Properties predicted by machine learning (not first-principles results).

With ML-r2SCAN+U, we obtain for the (111) surface of Cs2NaScO4 [Fddd] an energy of filled surface states above the top of the valence band of 0.273 eV.
With ML-r2SCAN+U shifted to the HSE06 gap, we obtain for orthorhombic Cu<sub>2</sub>Ta<sub>4</sub>O<sub>11</sub> [P222<sub>1</sub>] an optical anisotropy Δn in the long-wavelength limit of 0.078.
With ML-DFT (r2SCAN), we obtain for rhombohedral Ba<sub>2</sub>Pt<sub>6</sub>BAs [R-3m] a reflectance at the local minimum of the reflection spectrum of 45.7 %.
With ML-DFT (r2SCAN), we obtain for tetragonal BaMn<sub>2</sub>AsP [I4mm] a ρ<sub>calc</sub> of 5.20 g/cm3.
Calculations on hexagonal RbGe<sub>3</sub>TaS<sub>9</sub> [P-6c2] with ML-DFT (r2SCAN) yield a C33 of 44 GPa.
With ML-DFT (r2SCAN), we obtain for hexagonal Ti<sub>6</sub>In<sub>4</sub>Cu<sub>6</sub>Ni<sub>5</sub>Rh<sub>9</sub> [P6<sub>3</sub>/mmc] an imaginary part of the interband dielectric function at 1.25 eV of 39.6.
Calculations on N on O's site in Mg2SiO4 [Pnma] with ML-hybrid DFT (HSE06) (remark: further charges may be stable) yield a transition level ε(0/-) measured down from the CBM of 3.91 eV.
Calculations on monoclinic NaZnAl<sub>2</sub>N<sub>3</sub> [C2/m] with ML-DFT (r2SCAN) yield a conduction-band density-of-states effective mass of 0.30 m_e.